Machine-learning estimates, not calculations

[ML-HSE06] monoclinic HfO2 (P21/c), interstitial Cu next to interstitial Mn: binding energy (positive if they attract) (Fermi level at the conduction band's bottom) = 0.46 eV
[estimated HSE06] quartz-type GeO2, P on Ge's site next to W on Ge's site: binding energy for P_Ge(-1) + W_Ge(0) → P_Ge–W_Ge(-1) = 0.88 eV